Predictions of a model fitted to DFT for real and hypothetical materials

Task: estimate the ML-PBEsol with spin–orbit coupling result for Ca3Ir4Ge4 (space group I-43m).
Answer: electrical resistivity at 300 K 188 μΩ·cm

Task: estimate the ML-DFT-r2SCAN result for the (1 0 0) facet of Mg5Ag2 intermetallic (space group C2/c).
Answer: electron work function 3.6 eV

Task: estimate the ML-DFT-r2SCAN result for LaWSbO6 (space group P2_1/c) (remark: without LO-TO splitting).
Answer: highest-frequency Γ mode without LO–TO splitting 919 cm-1

Q: What does ML-DFT-r2SCAN give for NbHfN (niobium hafnium nitride) (space group P1)?
A: The free-carrier plasma frequency is 3.2 eV.

Q: What does ML-DFT-r2SCAN give for MoRh3 on AlN(000-1)?
A: The interfacial energy σ is 2.3 J m⁻².

Task: estimate the ML-DFT-r2SCAN result for ScPd3 on Si(110).
Answer: interfacial energy σ 0.0 J m⁻²

Task: estimate the ML-HSE06 with spin–orbit coupling result for InP/Zn0.3125Cd0.6875S0.75Se0.25 on InP(001) (remark: this method failed a lab check).
Answer: valence band offset of InP with respect to Zn0.3125Cd0.6875S0.75Se0.25 0.7 eV

Q: What does ML-r2SCAN with HSE06's shift give for In13Ge38Se49 glass (at.%) (remark: a learned potential made the glass; this method failed a lab check)?
A: The predicted Tauc band gap is 0.7 eV.

Q: What does ML-r2SCAN+rVV10 give for As and C on each other's sites in AsC (space group Fm-3m) (charge: 0)?
A: The energy required to interchange two atoms on nearby lattice sites is 2.8 eV.

Q: What does ML-r2SCAN+rVV10 give for C2/m NbSb2(001) on Cmc21 Ge2ON2(110) (remark: this method failed a lab check)?
A: The separation work is 2.5 J m⁻².

Q: What does ML-r2SCAN+rVV10 give for a hexagonal WS2(0001)/orthorhombic MgTi2O5(001) stack, coincidence cell 2 (remark: this method failed a lab check)?
A: The separation work is 0.4 J m⁻².

Q: What does ML-r2SCAN with hybrid band edges give for amorphous ScPO4 on InGaAs2 (remark: a learned potential made the glass; this method failed a lab check)?
A: The conduction band offset of ScPO4 with respect to InGaAs2 is 4.0 eV.

Q: What does ML-DFT-r2SCAN give for neutral V_O in RaLaZnRuO6 (space group Cm) (O-rich)?
A: The ΔEf is 3.6 eV.

Task: estimate the ML-DFT-r2SCAN result for Ta2O5(CO2) (space group P2_1/c).
Answer: εs 27

Task: estimate the ML-DFT-r2SCAN result for Sr2Ni3O4Br2 (space group I4/mmm).
Answer: enthalpy of formation -1.8 eV per atom

Task: estimate the ML-r2SCAN with hybrid band edges result for amorphous B0.7Ti0.3O1.2N0.3 on 4H-SiC (remark: a learned potential made the glass; this method failed a lab check).
Answer: conduction band offset of B0.7Ti0.3O1.2N0.3 with respect to 4H-SiC 0.7 eV

Task: estimate the ML-r2SCAN with HSE06's shift result for W6Te79Se15 glass (at.%) (remark: a learned potential made the glass; this method failed a lab check).
Answer: predicted Tauc band gap 0.6 eV

Q: What does ML-DFT-r2SCAN give for SrGeN2 (space group Cc) (at 300 K)?
A: The isotope-pure lattice thermal conductivity (LTC) is 3 W m⁻¹ K⁻¹.

Q: What does ML-RPBE give for the (01-15) facet of SmCo12B6 (samarium cobalt boride) (space group R-3m)?
A: The RPBE ΔE_ads(*N) is -0.9 eV.

Q: What does ML-r2SCAN+rVV10 with HSE06 band edges give for cubic KMgF3(100) on top of cubic ZnGa2O4(100)?
A: The valence band offset of KMgF3 with respect to ZnGa2O4 is -1.3 eV.

Q: What does ML-DFT-r2SCAN give for a dilute Sc solute in cobalt (space group I4_1/amd)?
A: The heat of solution with respect to the pure elemental solute is 0.1 eV.

Q: What does ML-DFT-r2SCAN give for AgFeW2O8 (silver iron tungsten oxide) (space group C2/m) (at 300 K)?
A: The isotope-pure lattice thermal conductivity (LTC) is 1.6 W m⁻¹ K⁻¹.

Task: estimate the ML-DFT-r2SCAN result for the (01-12) surface of Li4Al3Te6I (space group R3).
Answer: surface energy γ 0.4 J m⁻²

Task: estimate the ML-DFT-HSE06 result for P on Si's site in BaBe2Si2O7 (space group Pmn21) (remark: further charges may be stable).
Answer: (−1/0) level relative to the valence band maximum 5.9 eV